Machine-learning estimates, not calculations

According to ML-HSE06, the C_Si-Nb_Si complex in β-Si3N4 [P63/m] (remark: shallow levels aren't counted) has a ε(+1/0) above the valence band maximum of 2.87 eV. According to ML-estimated HSE06, the nearest-neighbour configuration of the Te_O substitutional defect and Cl substituting for O in rock-salt MgO (remark: shallow levels aren't counted) has a ε(+4/+3) above the valence band maximum of 0.13 eV. At the estimated HSE06 level, a platinum atom occupying a silicon site beside calcium on the carbon site in 4H-SiC (remark: shallow levels aren't counted) shows a position of the -1/-2 level above the VBM of 2.33 eV. According to ML-estimated HSE06, Cd occupying one Hf site in the first coordination shell of a vacancy left by a missing O atom in HfZrO4 [Pc] (an ordered alloy) (remark: shallow levels aren't counted) has a transition level for 0/-2 relative to the VBM of 4.08 eV.